Surrogate-model predictions

Formula, Theory, Remark, W_sep [J/m2]
TiN(001) on Sr-ended SrMoO3(001) (cubic perovskite structure), ML-predicted r2SCAN+rVV10, "this method has passed no lab check, and failed one on pairs that react", 0.9
R-3m CdCl2(0001) on R-3c InF3(01-12), ML-predicted r2SCAN+rVV10, -, 0.3
Cmcm CaTi2O4(001) on Pnnm CuSe2(001), ML-predicted r2SCAN+rVV10, -, 1.7
Immm V3B4(001) on Fm-3m NiSi2(110), ML-predicted r2SCAN+rVV10, -, 3.9